At the ML-r²SCAN with HSE06 band edges level, the AlN (0001)–Nb<sub>3</sub>Os interface (remark: this method failed a lab check) shows an n-SBH of 2.73 eV.